Machine-learning estimates, not calculations

Ca(111)/MoP₂(010) junction by ML-predicted r²SCAN+rVV10 => work of separation 2.31 J/m²
Ti₂C(100)/FeAl₃Si₂(001) junction by ML-predicted r²SCAN+rVV10 => work of separation 3.61 J/m²